All values below are estimates from a machine-learned model of what the named method would give, not calculations or measurements. Some random noise has been added.

For the complex formed by a phosphorus atom occupying a zirconium lattice site and a barium atom occupying a zirconium lattice site in HfZrO4 (Pc, an ordered alloy), the E_bind for neutral pair from neutral constituents (> 0 is attractive) at the estimated DFT-HSE06 level of theory is about 5.30 eV.
The pairing energy for neutral pair from neutral constituents (positive = bound) obtained with estimated DFT-HSE06 for Cl on N's site next to interstitial Al in BN (F-43m) is -0.5 eV.
Question: For Ca on In's site next to Co on In's site in InGaZnO4 (P2/m, an ordered alloy), what is the E_b for neutral pair from neutral constituents (positive if bound) in estimated DFT-HSE06? Answer: 1.06 eV.
The entry for Ge on Zr's site next to interstitial Na in monoclinic ZrO2 (P21/c) records the estimated DFT-HSE06 association energy (energy released on pairing) for neutral pair from neutral constituents as 1.4 eV.
The entry for Si on S's site next to interstitial Ti in zinc-blende ZnS (F-43m) records the estimated DFT-HSE06 binding energy (positive if they attract) (between neutral defects) as about 5.4 eV.
